Provenance: each value below was estimated by a machine-learned model emulating the named method, and none was calculated or measured. Some random noise has been added.

With exchange and correlation described by ML-predicted HSE06, the neutral binding energy (referenced to the two isolated neutral defects, positive if pairing is favoured) for orthorhombic Si2N2O in which the N monovacancy has captured Mn at an interstitial site is 5.3 eV.
Note that the ML-predicted HSE06 neutral binding energy (referenced to the two isolated neutral defects, positive if pairing is favoured) for Se at a site normally held by O immediately neighbouring Fe at an interstitial site in HfZrO4 (Pc) is 0.25 eV.
Turning to the S interstitial captured by a vacancy left by a missing P atom in zinc-blende GaP, the ML-predicted HSE06 pair stabilization energy (energy saved by combining two neutral defects into a neutral complex) amounts to 5.6 eV.
Result for the Nb_Sn substitutional defect directly beside Nb substituting for Sn in SnO2, ML-predicted HSE06 level, binding energy (energy released when two neutral defects form a neutral pair): 0.00 eV.
If you need the interfacial work of separation (both surfaces relaxed, impurity retained by the one that binds it more strongly) for the NiAl(110)/Sc2O3(110) (bixbyite structure) interface after the addition of B at an areal density of 13.2 nm^-2 (remark: this method failed a lab check: a work of adhesion's change between two substrates), ML-predicted r2SCAN+rVV10 gives 2.0 J/m².
For reference, the ML-predicted r2SCAN+rVV10 work of separation for the Sr(001)/BaO-ended cubic perovskite-type BaZrO3(001) junction incorporating 5.7e14 N atoms per square centimetre (remark: this method failed a lab check: a work of adhesion's change between two substrates) is about 0.5 J/m2.
